Crystal  Case  Functional  Four-phonon percentage of the total scattering rate of heat-carrying phonons
johachidolite (CaAlB3O7)  temperature: 300 K  ML-r²SCAN  8.7